<!-- CaSnF6 ML-estimated C11: 26 gigapascals -->
MnCrNi; ML-estimated C_11; 190 GPa
In addition, the ML-estimated elastic constant c11 of cubic perovskite TlCaF3 is 88 GPa.